Machine-learning estimates for materials that may not exist (not calculations)

[ML-r2SCAN+rVV10] Cu3Au(111) on Li-ended LiAlO2(101) (γ-LiAlO2 structure) (remark: this method failed a lab check): interfacial work of separation = 0.66 J/m^2
[ML-r2SCAN+rVV10] Au(111) on SrF2(111) (fluorite structure) (remark: this method failed a lab check): interfacial work of separation = 0.43 J/m^2